orthorhombic Na₃Pu₃Sc₁₅Si₆SnS₁₄ in Pmmn by ML-r2SCAN meta-GGA => bulk modulus 72 GPa